Estimated by a model fitted to DFT

[ML-r2SCAN+rVV10] bismuth(0001)/RbErS₂(0001) (remark: this method failed a lab check: work of separation): work of separation (WoS) = 0.2 J m-2
[ML-r2SCAN+rVV10] platinum(111)/chromia(101̄1) (remark: this method failed a lab check: work of separation): work of separation (WoS) = 1.8 J m-2
[ML-r2SCAN+rVV10] titanium disilicide (001) [Cmcm]/lanthanum tristannide (100): work of separation (WoS) = 1.6 J m-2
[ML-r2SCAN+rVV10] Pd₃Sn(110)/strontium hafnate (001) (remark: this method failed a lab check: work of separation): work of separation (WoS) = 1.5 J m-2
[ML-r2SCAN+rVV10] silver metagermanate (010)/tin selenide (100) [Pnma]: work of separation (WoS) = 0.8 J m-2
[ML-r2SCAN+rVV10] SrO-terminated strontium titanate (001)/ruthenium aluminide (110) interface (remark: this method failed a lab check: a work of adhesion's change between two substrates): interfacial cleavage energy = 0.8 J m-2
[ML-r2SCAN+rVV10] P213 CoSi(100) on I4/mmm Sr3Ti2O7(001) (remark: this method failed a lab check: work of separation): work of separation (WoS) = 1.1 J m-2
[ML-r2SCAN+rVV10] body-centered cubic tungsten(110)/barium cerate (010) (remark: this method failed a lab check: work of separation): work of separation (WoS) = 1.7 J m-2